# Learned estimates of DFT results for known or invented materials

* Ta<sub>3</sub>MnCu<sub>3</sub>O<sub>11</sub> (space group Cc, #9), temperature: 300: ML-r²SCAN isotope-pure κ<sub>ph</sub> at T = 300 K, averaged over directions (BTE, r2SCAN) 1.80 W/mK